Estimates for ideal, clean interfaces

* FeB-type ZrGe(001) on tetragonal Ba$_2$HfS$_4$(110): ML-predicted r2SCAN+rVV10 (remark: this method failed a lab check: work of separation) ideal work of separation 0.97 J m-2
* tetragonal BaWO$_4$(101) on orthorhombic Sr$_2$SnS$_4$(100): ML-predicted r2SCAN+rVV10 ideal work of separation 0.53 J m-2
* Immm Nb3B4(001) on P63/mmc NiAs(10-11): ML-predicted r2SCAN+rVV10 ideal work of separation 4.21 J m-2
* cubic ZrRu(100) on tetragonal TiAl(001): ML-predicted r2SCAN+rVV10 ideal work of separation 5.59 J m-2
* R-3m AgScO2(01-12) on P-3m1 MgCl2(0001): ML-predicted r2SCAN+rVV10 ideal work of separation 0.29 J m-2
* Pm-3m Ni3Si(111) on Cmcm NbB(001): ML-predicted r2SCAN+rVV10 ideal work of separation 4.4 J m-2
* tetragonal HfO$_2$(101) on cubic Li$_2$Se(111): ML-predicted r2SCAN+rVV10 ideal work of separation 0.73 J m-2
* fcc Ag(111) on hexagonal K$_3$P(0001): ML-predicted r2SCAN+rVV10 (remark: this method failed a lab check: work of separation) ideal work of separation 0.56 J m-2
* Co(0001) deposited on Cu$_2$O(111): ML-predicted r2SCAN+rVV10 (remark: this method failed a lab check: a work of adhesion's change between two substrates) ideal work of separation 2.32 J m-2
* cubic ZrRu(110) on L12 ThRh$_3$(110): ML-predicted r2SCAN+rVV10 ideal work of separation 4.43 J m-2
* cubic HfN(100) on cubic BaS(100): ML-predicted r2SCAN+rVV10 (remark: this method failed a lab check: work of separation) ideal work of separation 0.86 J m-2
* orthorhombic Ni$_2$Ge(001) on orthorhombic YAlO$_3$(001): ML-predicted r2SCAN+rVV10 (remark: this method failed a lab check: work of separation) ideal work of separation 1.64 J m-2